Machine-learning estimates, not calculations

When Al on Hf's site next to interstitial N in monoclinic HfO2 (space group P21/c) is calculated with ML-DFT-HSE06, the pairing energy for Al_{Hf}⁻ + Nᵢ⁺ ⇌ (Al_{Hf}-Nᵢ)⁰ (energy released on pairing) is 1.38 eV. We ran ML-DFT-HSE06 on O on C's site next to interstitial Li in 4H-SiC (space group P63mc) and found that its pairing energy for O_{C}⁰ + Liᵢ⁺ ⇌ (O_{C}-Liᵢ)⁺ (energy released on pairing) is 1.36 eV.